Surrogate-model predictions for materials that may not exist (not first-principles results).

The (101) surface of PbGd2Se4 (P2/m) was studied in ML-r2SCAN meta-GGA, where its surface energy γ equals 0.38 J/m².